Output of a DFT surrogate for materials that may not exist:

| Formula | Space group | Theory | vm [km s⁻¹] |
|---|---|---|---|
| YRuAsO | P4/nmm | ML-DFT-r2SCAN | 2.99 |